Task: estimate the ML-r2SCAN+rVV10 result for glassy AsSbTeSe (atomic ratio As:Sb:Te:Se = 16:31:23:30) (remark: a learned potential made the glass).
Answer: Young modulus 19.9 GPa

Task: estimate the ML-r2SCAN result for melt-quenched amorphous FeWCoGa (atomic ratio Fe:W:Co:Ga = 64:16:10:10) (remark: a learned potential made the glass; the modulus is about 15% above a fully relaxed glass's).
Answer: Young modulus 154 GPa

Q: What does ML-r2SCAN+rVV10 give for glassy Si–Al–B–O–N (35 at.% Si, 4.5 at.% Al, 1.2 at.% B, 20.8 at.% O and 38.5 at.% N) (remark: a learned potential made the glass)?
A: The Young modulus is 195 GPa.

Q: What does ML-r2SCAN+rVV10 give for glassy ZrBN (atomic ratio Zr:B:N = 68:4:28, ρ = 2.589 g/cm³) (remark: a learned potential made the glass)?
A: The Young modulus is 153 GPa.